# Learned estimates of DFT results for possibly hypothetical materials (not calculations)

We ran ML-r2SCAN meta-GGA on the (111) SrMg<sub>4</sub>Ir surface (Pmma) and found that its vacuum work function is 3.04 eV. When the (331) Zr<sub>2</sub>SiRh surface (Fm-3m) is calculated with ML-r2SCAN meta-GGA, the vacuum work function is 3.78 eV. We ran ML-r2SCAN meta-GGA on the (100) L21 Fe<sub>2</sub>TaGa surface and found that its vacuum work function is 3.99 eV. We ran ML-DFT (PBEsol) on the (0001) Zr<sub>4</sub>Li<sub>13</sub>Zn<sub>3</sub> surface (P-3m1) and found that its vacuum work function is 2.94 eV. We ran ML-DFT (PBEsol) on the (10-10) surface of Nb4VN6 (P-31m) and found that its vacuum work function is 3.83 eV. When the (102) Cu<sub>6</sub>La<sub>5</sub> surface (C2/c) is calculated with ML-RPBE, the vacuum work function is 2.72 eV. When the (332) W<sub>5</sub>AlSb<sub>2</sub> surface (I4/mcm) is calculated with ML-r²SCAN+rVV10, the vacuum work function is 4.43 eV. We ran ML-r2SCAN meta-GGA on the (111) surface of FCuGaAl (Pmmm) and found that its vacuum work function is 4.24 eV. When the (110) surface of VCoB2 (P21/m) is calculated with ML-r2SCAN meta-GGA, the vacuum work function is 4.67 eV. When the (100) Sc<sub>2</sub>Ni surface (Fd-3m) is calculated with ML-r2SCAN meta-GGA, the vacuum work function is 3.14 eV. We ran ML-r²SCAN+rVV10 on the (111) surface of PdSe2 (Cmce) and found that its vacuum work function is 5.20 eV. We ran ML-r2SCAN meta-GGA on the (001) Pt<sub>6</sub>TaRe<sub>2</sub> surface (C2/m) and found that its vacuum work function is 5.13 eV. We ran ML-DFT (PBEsol) on the (10-10) Th<sub>2</sub>PN surface (P6<sub>3</sub>/mmc) and found that its vacuum work function is 3.20 eV. When the (100) In<sub>3</sub>CuN surface (Imma) is calculated with ML-r2SCAN meta-GGA, the vacuum work function is 4.13 eV. When the (021) orthorhombic Zr<sub>7</sub>Ni<sub>10</sub> surface (Cmce) is calculated with ML-r2SCAN meta-GGA, the vacuum work function is 3.65 eV. We ran ML-r2SCAN meta-GGA on the (10-12) Cr<sub>2</sub>Co<sub>3</sub>Si surface (P6<sub>3</sub>/mmc) and found that its vacuum work function is 4.20 eV. When the (001) Ba<sub>6</sub>In<sub>4</sub>As<sub>3</sub>N<sub>3</sub> surface (C2/m) is calculated with ML-r²SCAN+rVV10, the vacuum work function is 2.83 eV. When the (110) Ca<sub>16</sub>Zn<sub>3</sub>Ga<sub>15</sub>Pt<sub>4</sub> surface (Pmn2<sub>1</sub>) is calculated with ML-r2SCAN meta-GGA, the vacuum work function is 3.00 eV. When the (111) Sr<sub>3</sub>Si<sub>5</sub> surface (Cmcm) is calculated with ML-r2SCAN meta-GGA, the vacuum work function is 2.46 eV. We ran ML-r2SCAN meta-GGA on the (111) KIr<sub>4</sub>O<sub>8</sub> surface (C2/m) and found that its vacuum work function is 4.64 eV. When the (312) surface of Cu3PdO2 (I4/mcm) is calculated with ML-r²SCAN+rVV10, the vacuum work function is 5.26 eV. We ran ML-r2SCAN meta-GGA on the (113) CeCr<sub>2</sub>Ge<sub>2</sub>C surface (P4/mmm) and found that its vacuum work function is 3.87 eV. When the (01-15) Hf<sub>2</sub>Mo<sub>3</sub>Re surface (R-3m) is calculated with ML-r2SCAN meta-GGA, the vacuum work function is 4.02 eV. We ran ML-r2SCAN meta-GGA on the (100) surface of CoNb (P4/mmm) and found that its vacuum work function is 4.04 eV. When the (001) AlFe<sub>4</sub>Si<sub>2</sub>Ru surface (P2/m) is calculated with ML-r2SCAN meta-GGA, the vacuum work function is 4.39 eV. When the (20-21) surface of Hf2MnAl3 (P63/mmc) is calculated with ML-DFT (PBEsol), the vacuum work function is 4.07 eV. When the (001) TaMo<sub>2</sub>Sn surface (P4<sub>2</sub>/mmc) is calculated with ML-r2SCAN meta-GGA, the vacuum work function is 4.12 eV. When the (110) Fe<sub>2</sub>CuSiGe<sub>4</sub> surface (I4mm) is calculated with ML-r2SCAN meta-GGA, the vacuum work function is 4.53 eV. When the (001) V<sub>2</sub>MoAu surface (P4/nmm) is calculated with ML-r2SCAN meta-GGA, the vacuum work function is 4.57 eV. When the (100) Y<sub>3</sub>SiO surface (Pm-3m) is calculated with ML-r²SCAN+rVV10, the vacuum work function is 2.97 eV. We ran ML-r2SCAN meta-GGA on the (110) Sc<sub>3</sub>Ga<sub>2</sub>Si<sub>2</sub>B surface (P4/mmm) and found that its vacuum work function is 3.90 eV. When the (131) Ba<sub>2</sub>Zr<sub>4</sub>Sn<sub>4</sub>Bi<sub>2</sub>Pd surface (Cmmm) is calculated with ML-r²SCAN+rVV10, the vacuum work function is 3.69 eV.